amorphous Si27.6Mg6.8Y1.4O64.2; ML-r²SCAN (remark: a learned potential made the glass); formation energy E_f: -2.94 eV per atom